# A fitted model's guesses for materials that may not exist (not calculations)

Nitrogen substituting for tellurium in NbCu₃Te₄ (P-43m, No. 215) (in the growth that favours it most) was studied in ML-r2SCAN+rVV10 with HSE06 band edges (remark: further charges may be stable), where its defect formation enthalpy with the Fermi energy at midgap equals 2.19 eV.
V on Ta's site in Cu3TaTe2S2 (Cmm2) (in the growth that favours it most) was studied in ML-r2SCAN with HSE06 band edges (remark: further charges may be stable), where its defect formation enthalpy with the Fermi energy at midgap equals 0.18 eV.
Within an ML model of the study of a defect (r2SCAN, against HSE06's band edges), interstitial K in PdSi64 (P-43m) (remark: further charges may be stable) is found to have a ΔE_f of the defect at midgap under optimal growth conditions for its formation of 4.77 eV.
Tellurium substituting for bismuth in V₂Bi₂₄O₄₁ (P222, No. 16) was studied in an ML model of the study of a defect (r2SCAN, against HSE06's band edges) (remark: further charges may be stable), where its ΔE_f of the defect at midgap under optimal growth conditions for its formation equals 0.15 eV.
Sn on Pb's site in PbSnO3 (I4/m) (in the growth that favours it most) was studied in ML-r2SCAN with HSE06 band edges (remark: further charges may be stable), where its defect formation enthalpy with the Fermi energy at midgap equals 0.89 eV.
An oxygen vacancy in Ba₆Rb₂Si₃GeO₁₅ (R3, No. 146) (in the growth that favours it most) was studied in ML-r2SCAN with HSE06 band edges (remark: further charges may be stable), where its defect formation enthalpy with the Fermi energy at midgap equals 1.10 eV.
Within ML-r2SCAN+rVV10 with HSE06 band edges, interstitial Te in KNpTe2 (R-3m) (in the growth that favours it most) (remark: further charges may be stable) is found to have a defect formation enthalpy with the Fermi energy at midgap of 1.87 eV.
Within ML-r2SCAN with HSE06 band edges, interstitial H in Sr7Hf(BO3)6 (R-3) (in the growth that favours it most) (remark: further charges may be stable) is found to have a defect formation enthalpy with the Fermi energy at midgap of 1.40 eV.
Within ML-r2SCAN+rVV10 with HSE06 band edges, antimony substituting for germanium in stannite MnCu₂GeTe₄ (in the growth that favours it most) (remark: further charges may be stable) is found to have a defect formation enthalpy with the Fermi energy at midgap of 0.94 eV.
Within ML-r2SCAN with HSE06 band edges, a nickel vacancy in NiAsS₃ (C2/m, No. 12) (in the growth that favours it most) (remark: further charges may be stable) is found to have a defect formation enthalpy with the Fermi energy at midgap of 1.04 eV.
Within ML-r2SCAN+rVV10 with HSE06 band edges, Zn on Sr's site in SrZn2As2 (P-3m1) (in the growth that favours it most) (remark: further charges may be stable) is found to have a defect formation enthalpy with the Fermi energy at midgap of 0.96 eV.
Within ML-r2SCAN with HSE06 band edges, Nd on Ba's site in Ba4Ti3O10 (Fmm2) (in the growth that favours it most) (remark: further charges may be stable) is found to have a defect formation enthalpy with the Fermi energy at midgap of -1.63 eV.
Within an ML model of the study of a defect (r2SCAN+rVV10, against HSE06's band edges), the aluminum interstitial in Sr₈P₄OF₂ (I4/mmm, No. 139) (remark: further charges may be stable) is found to have a ΔE_f of the defect at midgap under optimal growth conditions for its formation of 1.85 eV.
Potassium substituting for barium in barytocalcite barium calcium carbonate (in the growth that favours it most) was studied in ML-r2SCAN with HSE06 band edges (remark: further charges may be stable), where its defect formation enthalpy with the Fermi energy at midgap equals -1.17 eV.
Within ML-r2SCAN with HSE06 band edges, interstitial Nb in LuNbO4 (P2/c) (in the growth that favours it most) (remark: further charges may be stable) is found to have a defect formation enthalpy with the Fermi energy at midgap of 0.68 eV.
Within ML-r2SCAN+rVV10 with HSE06 band edges, a selenium vacancy in lutetium(III) selenide (R-3m, No. 166) (in the growth that favours it most) (remark: further charges may be stable) is found to have a defect formation enthalpy with the Fermi energy at midgap of 1.47 eV.